orthorhombic Hf5Ta10Ti6Ru6 (space group Cmmm) was studied in ML-r²SCAN, where its interband ε2 (0.5 eV) equals 94.
TiCo3Pd4Rh (space group I4/mmm) was studied in ML-r²SCAN, where its interband ε2 (0.5 eV) equals 74.